Rough figures, taken from calculations and perturbed at random

When hafnium-site silicon next to hafnium-site zirconium in monoclinic hafnium dioxide is calculated with approximate hybrid DFT (HSE06), the transition level above valence band (+1/0) is 0.22 eV.